At the ML-r²SCAN+rVV10 level, Li<sub>14</sub>Mn<sub>2</sub>S<sub>9</sub> [P-3, trigonal] shows an isotopically pure average lattice thermal conductivity at 300 K (r2SCAN, BTE) of 3.3 W/mK. According to ML-DFT (r2SCAN), LaNpF6 [Imm2] (remark: without LO-TO splitting) has a highest optical phonon frequency at Γ of 460 cm⁻¹. According to ML-DFT (r2SCAN), the largely disordered La<sub>3</sub>Ru–amorphous HfO<sub>2</sub> interface (remark: a learned potential made the glass; this method failed a lab check) has a Φ<sub>m</sub>,eff of 3.31 eV. According to ML-r²SCAN with HSE06 band edges, Si (111) contacted by YSe, with interfacial Sn (remark: this method failed a lab check) has a Φ<sub>Bn</sub> of 0.52 eV. According to ML-r²SCAN+rVV10, the phosphorene monolayer/Zn (10-10) interface has an unrelaxed W<sub>sep</sub> of 0.51 J m⁻². At the ML-r²SCAN+U level, Sc<sub>11</sub>O<sub>16</sub> [R-3m, rhombohedral] shows a G-modulus of 69 GPa. At the ML-r²SCAN+rVV10 level, Co<sub>2</sub>FeAl (100)/Ba<sub>2</sub>PbO<sub>4</sub> (001) (remark: this method failed a lab check) shows an ideal work of separation of 1.94 J m⁻². At the ML-DFT (r2SCAN) level, the (0001) surface of SrGeIrO6 [P312] shows an ionization potential (IP) of 3.62 eV. At the ML-r²SCAN+rVV10 level, Hf<sub>3</sub>P<sub>4</sub>(10-14) surface [R32, rhombohedral] shows a work function of 4.57 eV. At the ML-r²SCAN+rVV10 level, KCaMgBr<sub>5</sub> [C2/c, monoclinic] shows a hole eff. mass of 4.0 m_0. According to ML-DFT (r2SCAN), the largely disordered Mo<sub>3</sub>La–amorphous Al<sub>2</sub>O<sub>3</sub> interface (remark: a learned potential made the glass; this method failed a lab check) has a Φ<sub>m</sub>,eff of 3.44 eV. According to ML-DFT (r2SCAN), largely disordered Ni3Sr on amorphous HfO2 with 4.5 O/nm² between them (remark: a learned potential made the glass) has a rigid work of separation of 3.05 J m⁻². According to ML-DFT (r2SCAN), Zr4V3Zn16Mo [P63mc] has a mean linear CTE at 300 K of 12.8 10⁻⁶/K. At the ML-r²SCAN+rVV10 level, Ba5Pr4Zn3Se4S10 [P-43m] shows a G-modulus of 25.0 GPa. At the ML-DFT (r2SCAN) level, Zr<sub>3</sub>Pd<sub>4</sub>Sb<sub>4</sub> [P-43m, cubic] shows a predicted bandgap energy of 0.75 eV. At the ML-hybrid DFT (HSE06) level, KPuH<sub>2</sub>Br<sub>8</sub> [P-1, triclinic] shows a predicted bandgap energy of 1.65 eV. At the ML-DFT (r2SCAN) level, LiCa<sub>3</sub>AlO<sub>6</sub>(01-12) surface [R-3c, rhombohedral] shows a surface formation energy of 1.08 J m⁻². According to ML-DFT (r2SCAN), amorphous SiO<sub>2</sub>/HfO<sub>2</sub> with a mixed-oxide dipole layer (75% Pm, 25% Mg) (remark: a learned potential made the glass; this method failed a lab check; the HfO2 is largely crystalline) has a change in threshold voltage of -0.521 V. At the ML-r²SCAN with HSE06 band edges level, HfPd3 on GaSb(110) (remark: this method failed a lab check) shows a Φ<sub>Bn</sub> of 0.36 eV. According to ML-r²SCAN+rVV10, C<sub>12</sub>H<sub>12</sub>CdN<sub>12</sub> [P-1, triclinic] has a hole eff. mass of 11.7 m_0. According to an ML model of a dielectric-dependent hybrid+SOC, the β-Al<sub>0.25</sub>In<sub>0.25</sub>Ga<sub>1.5</sub>O<sub>3</sub>/β-AlIn<sub>0.25</sub>Ga<sub>0.75</sub>O<sub>3</sub> heterojunction grown on β-Ga<sub>2</sub>O<sub>3</sub>(010) (remark: this method failed a lab check) has a VBO (β-Al<sub>0.25</sub>In<sub>0.25</sub>Ga<sub>1.5</sub>O<sub>3</sub> − β-AlIn<sub>0.25</sub>Ga<sub>0.75</sub>O<sub>3</sub>) of 0.09 eV. At the ML-r²SCAN with HSE06 band edges level, a substitutional carbon impurity at the nitrogen site in Hf<sub>3</sub>Mg<sub>4</sub>Be<sub>4</sub>Mo<sub>4</sub>WN<sub>16</sub> [P1, triclinic] (remark: further charges may be stable) shows a (0/-) CTL above the VBM of 0.13 eV. At the ML-PBE0 level, V<sub>7</sub>O<sub>13</sub> [P1, triclinic] shows an ε(0) of 26.0. At the ML-DFT (r2SCAN) level, a single Pt ↔ Fe site swap in FePt<sub>4</sub> [C2, monoclinic] (charge: 0) shows an energy cost of swapping two nearby atoms of 0.16 eV.